# Values estimated by a neural network

Within ML-r²SCAN+rVV10, Ir/Ge site exchange in IrGeTe3 (R-3, No. 148) (charge: 0) is found to have an energy to exchange two nearby atoms of 2.42 eV.

Zr/Pd site exchange in ZrGaNi6P7Pd6 (P-3m1, No. 164) (charge: 0) was studied in ML-r2SCAN, where its energy to exchange two nearby atoms equals 1.72 eV.

Sb/La site exchange in lanthanum yttrium antimonide La2Y2Sb3 (Pbam, No. 55) (charge: 0) was studied in ML-r²SCAN+rVV10, where its energy to exchange two nearby atoms equals 3.73 eV.

Ga/Sc site exchange in Sc3ZnGa3 intermetallic (Cmcm, No. 63) (charge: 0) was studied in ML-r2SCAN, where its energy to exchange two nearby atoms equals 2.39 eV.

Mg and Te on each other's sites in Sr4MgTe5 (I4) (charge: 0) was studied in ML-r2SCAN, where its energy to exchange two nearby atoms equals 5.97 eV.

Within ML-r2SCAN, Hg/Ta site exchange in mercury tantalum sulfide Hg3TaS4 (P-43m, No. 215) (charge: 0) is found to have an energy to exchange two nearby atoms of 2.20 eV.

Au/Pb site exchange in Mg3Au3Pb4 intermetallic (I-43d, No. 220) (charge: 0) was studied in ML-r2SCAN, where its energy to exchange two nearby atoms equals 0.84 eV.

Within ML-r²SCAN+U, Ca and Ti on each other's sites in CaTi2O4 (P21/c) (charge: 0) is found to have an energy to exchange two nearby atoms of 2.28 eV.

Within ML-r2SCAN, Cu/Pd site exchange in Sr2Pd4CuCo3 intermetallic (P-4m2, No. 115) (charge: 0) is found to have an energy to exchange two nearby atoms of -0.10 eV.

Within ML-r2SCAN, Al and Ti on each other's sites in AlTi3C4 (Pm-3m) (charge: 0) is found to have an energy to exchange two nearby atoms of -0.18 eV.

Within ML-r2SCAN, Al/Cu site exchange in copper aluminum oxide Cu3Al2O (P4132, No. 213) (charge: 0) is found to have an energy to exchange two nearby atoms of 1.24 eV.

Within ML-r2SCAN, Rh/Ru site exchange in Hf5Ti5Ru8Rh2 intermetallic (P4/mmm, No. 123) (charge: 0) is found to have an energy to exchange two nearby atoms of -0.22 eV.

Within ML-r2SCAN, In/Pd site exchange in Pd2In3 intermetallic (P-3m1, No. 164) (charge: 0) is found to have an energy to exchange two nearby atoms of 1.88 eV.

Within ML-r2SCAN, Tl/Zr site exchange in zirconium thallium carbide Zr5Tl3C (P63/mcm, No. 193) (charge: 0) is found to have an energy to exchange two nearby atoms of 2.35 eV.

Au/Sc site exchange in scandium gold phosphide ScAuP (I4mm, No. 107) (charge: 0) was studied in ML-r2SCAN, where its energy to exchange two nearby atoms equals 2.13 eV.

Within ML-r2SCAN, Fe/Al site exchange in iron aluminum boride Fe3Al2B2 (Cmmm, No. 65) (charge: 0) is found to have an energy to exchange two nearby atoms of 1.45 eV.